Surrogate-model predictions

Crystal & Symmetry & Case & Functional & Result \\
\hline
SiC & P63mc & interstitial In diffusion, 4H, charge +1 & ML-predicted r2SCAN & migration enthalpy 2.03 eV \\
HfSiO4 & I41/amd & migration of interstitial N, zircon-type, charge -1 & ML-predicted r2SCAN & hopping barrier for long-range diffusion 1.23 eV \\